Machine-learning estimates, not calculations

bixbyite Y2O3, H at an interstitial site and the Ta_Y substitutional defect on neighbouring sites / surrogate HSE06 / stabilization energy of the pair in Ta_Y(+2) + H_i(+1) → Ta_Y–H_i(+3): -0.25 eV